Neural-network predictions for materials that may not exist (not simulated directly):

At the ML-r2SCAN level, the (0001) LiLaTe2 surface (No. 166) shows an ionization potential of 4.80 eV.
According to ML-r2SCAN, VCoRuRh (No. 47) has a formation energy from the elements of -0.17 eV atom⁻¹.